| Formula | Symmetry | System | Functional | Remark | Result |
|---|---|---|---|---|---|
| amorphous Sb40Si23Se27S10 | - | - | ML-r2SCAN+D3 | a learned potential made the glass | estimated gap without tail states 1.31 eV |
| Cs2UMn2Pt9S22 | Cmc21 | - | ML-r2SCAN+rVV10 | without LO-TO splitting | highest zone-center phonon 410 cm⁻¹ |
| AgMg2GaSe4 | P21 | - | ML-r2SCAN+rVV10 | - | electron effective mass 0.199 electron masses |
| Hf2Cu/AlN(000-1) | - | - | ML-r2SCAN with HSE06 band edges | this method failed a lab check | electron barrier 1.15 eV |
| ordered ZnSe0.5S0.5 | R3m | P_S defect | ML-hybrid DFT (HSE06) | further charges may be stable | transition level above valence band (0/-1) 0.44 eV |
| HfTiAg | P4332 | - | ML-DFT (r2SCAN) | - | estimated band gap 0.00 eV |
| orthorhombic InS(100) covered by cubic VIr3(100), coincidence cell 3 | - | - | ML-r2SCAN+rVV10 | this method failed a lab check | work of separation 2.76 J/m² |
| glassy Zn–Se (48 at.% Zn and 52 at.% Se) | - | - | ML-r2SCAN+rVV10 | a learned potential made the glass | formation energy -0.68 eV/atom |
| C2/c Y2SiO5(11-1) on P4/mmm Ca2Ta5O9(001) | - | - | ML-r2SCAN+rVV10 | this method failed a lab check | work of separation 1.62 J/m² |
| a-Al2O3 with a crystalline Pb3W overlayer | - | - | ML-DFT (r2SCAN) | a learned potential made the glass; this method failed a lab check | effective work function 4.09 eV |
| In2Sn2O7 | R-3 | indium vacancy diffusion, ion charge: 3, path: the easiest | ML-r2SCAN on a learned potential's paths | - | migration barrier 2.22 eV |
| PtGe11O24 | C2/c | - | ML-DFT (r2SCAN) | - | static dielectric constant 12.7 |